ML-HSE06 gives Ba₈AuBi₅ (I4₁/acd, #142) a predicted electronic band gap of 0.9 eV.